| crystal | symmetry | system | functional | result |
|---|---|---|---|---|
| ReFeNi2 | P-1 | (223) surface | an ML model of the study of adsorption in HSE06 (starting from r²SCAN's structures) | HSE06 ΔE_ads(H) -0.89 eV |
| tetragonal Li2PtAl2 | I4/mmm | (301)-oriented surface | an ML model of the study of adsorption in HSE06 (starting from r²SCAN's structures) | HSE06 ΔE_ads(N) -0.95 eV |
| LaMg5In2 | Immm | (010) surface | ML-RPBE | energy of hydrogen adsorption with the revised Perdew–Burke–Ernzerhof (RPBE) functional -0.37 eV |
| CaHfZr6Cu4N4 | P63/mmc | (0001) surface | ML-RPBE | energy of chlorine adsorption with the revised Perdew–Burke–Ernzerhof (RPBE) functional -2.61 eV |
| Y12AlCo5Ni6Au | P4/mmm | (100) surface | ML-r2SCAN | adsorption energy E_ads of O at the r2SCAN level -3.01 eV |
| trigonal Fe2Rh3Ge | P-3m1 | (10-14)-oriented surface | ML-RPBE | energy of carbon adsorption with the revised Perdew–Burke–Ernzerhof (RPBE) functional 2.13 eV |
| tetragonal Zr2NbPb | P4/mmm | (001)-oriented surface | an ML model of the study of adsorption in HSE06 (starting from r²SCAN's structures) | adsorption energy E_ads of CO calculated with the HSE06 hybrid functional -3.35 eV |
| monoclinic CrMnAl24 | C2/m | (110)-oriented surface | an ML model of the study of adsorption in HSE06+D4 (starting from r²SCAN's structures) | energy of adsorption of hydrogen from D4-corrected HSE06 -0.34 eV |
| monoclinic WTa5C5 | C2/m | (010)-oriented surface | ML-r2SCAN | adsorption energy E_ads of F at the r2SCAN level -1.52 eV |
| tetragonal Pd2AgPr | P4/mmm | (001)-oriented surface | ML-r2SCAN | OH adsorption energy (r2SCAN) -1.43 eV |
| triclinic Ba24Sr3CaGa6Pd3 | P1 | (001)-oriented surface | ML-RPBE | ΔE_CO* (RPBE) -1.04 eV |
| tetragonal Hf2Ir2Au | P4/mbm | (201)-oriented surface | ML-BEEF-vdW, on RPBE's structures | E_ads of CO (BEEF-vdW) -1.73 eV |
| Hf2TiP3 | I4/mmm | (110) surface | an ML model of the study of adsorption in HSE06 (starting from r²SCAN+rVV10's structures) | adsorption energy E_ads of CO calculated with the HSE06 hybrid functional -1.00 eV |
| tetragonal Sr2In7Sn | P-4m2 | (211)-oriented surface | ML-RPBE | energy of hydrogen adsorption with the revised Perdew–Burke–Ernzerhof (RPBE) functional 0.07 eV |
| GaNbO4 | C2/m | (110) surface | an ML model of the study of adsorption in HSE06 (starting from r²SCAN's structures) | adsorption energy E_ads of OH calculated with the HSE06 hybrid functional 1.98 eV |
| monoclinic Zr4Ni2B2Ir8Pd5 | P2/m | (10-1)-oriented surface | an ML model of the study of adsorption in HSE06 (starting from r²SCAN+rVV10's structures) | HSE06 ΔE_ads(H) -1.01 eV |
| Ba2WO5 | Pnma | (001) surface | ML-RPBE | energy of nitrogen adsorption with the revised Perdew–Burke–Ernzerhof (RPBE) functional 2.67 eV |
| tetragonal SrRu4B4 | P42/n | (211)-oriented surface | an ML model of the study of adsorption in HSE06 (starting from r²SCAN's structures) | HSE06 ΔE_ads(H) -0.99 eV |
| tetragonal Ni5Ge2B | I4/mcm | (100)-oriented surface | ML-RPBE | energy of oxygen adsorption with the revised Perdew–Burke–Ernzerhof (RPBE) functional 0.20 eV |
| tetragonal CrZrN2 | P4/mmm | (001)-oriented surface | an ML model of the study of adsorption in HSE06 (starting from r²SCAN's structures) | HSE06 ΔE_ads(O) -0.33 eV |
| orthorhombic Au2SiS3 | Cmce | (201)-oriented surface | ML-r2SCAN | adsorption energy E_ads of O at the r2SCAN level 1.49 eV |
| monoclinic Ta4N | C2/c | (110)-oriented surface | ML-RPBE | energy of hydrogen adsorption with the revised Perdew–Burke–Ernzerhof (RPBE) functional -0.97 eV |
| Sc5Cr3N8 | R-3m | (01-12) surface | ML-r2SCAN | adsorption energy E_ads of O at the r2SCAN level 0.09 eV |
| tetragonal CrMnIr2 | P4/mmm | (102)-oriented surface | an ML model of the study of adsorption in HSE06 (starting from r²SCAN+rVV10's structures) | HSE06 ΔE_ads(H) -0.85 eV |